ML estimates for real and hypothetical materials

* HfCo₂P₂ (hafnium cobalt phosphide) (I4/mmm), (001) surface: ML-r²SCAN E_ads of OH (r2SCAN) -1.8 eV
* Al3 Fe1 Ge1 Pt10 Sm2 (P-42m), (102) surface: ML-RPBE adsorption energy of atomic hydrogen at the GGA-RPBE level -0.5 eV